Surrogate-model predictions

ML-HSE06 run on 2H-AlN, Ba_Al-O_i pair (remark: shallow levels aren't counted) finished: transition level above valence band (-1/-3) = 3.69 eV
ML-estimated HSE06 run on zircon (ZrSiO4), C at a site normally held by Zr and the Li_i defect side by side finished: binding energy of the pair in charge state +1 = 1.22 eV
ML-estimated r2SCAN run on MoS2, Ru interstitial in charge state +1, bulk 2H finished: energy barrier for diffusion (excluding formation) = 1.23 eV
ML-predicted HSE06 run on 4H-SiC, As_Si-Sn_C complex finished: binding energy (positive if they attract) (As_Si(+1) + Sn_C(0) → As_Si–Sn_C(+1)) = 0.19 eV
estimated HSE06 run on α-quartz SiO2, bromine in place of one oxygen atom paired with an O_i interstitial finished: binding energy (positive if they attract) (between neutral defects) = 4.15 eV
estimated HSE06 run on sinoite (Si2N2O), single K atom replacing Si and Re substituting for Si on neighbouring sites finished: binding energy, neutral complex from neutral partners = 3.54 eV
surrogate HSE06 run on bixbyite In2O3 (Ia-3), Li-on-In substitution next to the Hf-on-In substitution finished: binding energy when E_F lies at the host's own trapped hole's level = -0.07 eV
ML-predicted HSE06 run on wurtzite GaN (P63mc), tungsten substituting for gallium next to interstitial sodium (remark: shallow levels aren't counted) finished: ε(+4/+3) − E_V = 0.73 eV
estimated HSE06 run on cubic BAs (F-43m), Sr on B's site next to a vacancy of As finished: equilibrium binding energy at the conduction band's bottom = 2.18 eV
ML-predicted HSE06 run on rock-salt MgO, C_O-H_i complex (remark: shallow levels aren't counted) finished: transition level above valence band (+1/0) = 2.32 eV
estimated r2SCAN run on litharge-type SnO, interstitially diffusing Cr in charge state +2 finished: activation energy for migration = 0.72 eV
ML-estimated HSE06 run on monoclinic HfO2 (P21/c), Nb on Hf's site next to interstitial Cu finished: binding energy (positive if they attract) (between neutral defects) = 1.23 eV